# Learned estimates of DFT results for possibly hypothetical materials

According to ML-DFT (r2SCAN), a LaSn gate on a-HfO₂, with 2 interfacial O atoms per nm² (remark: a learned potential made the glass; this method failed a lab check) has an effective work function of 3.45 eV.
According to ML-r2SCAN+rVV10 with HSE06 band edges, the Ru₅Si₃(110)/CaGa₄O₇(110) interface (remark: this method failed a lab check) has an Ec − EF at the interface of 0.90 eV.